Surrogate-model predictions for materials that may not exist (not first-principles results).

compound & symmetry & method & estimated band gap [eV] \\
\hline
orthorhombic TiMn3RhP4 & Cmcm & ML-r2SCAN+rVV10 & 0.00 \\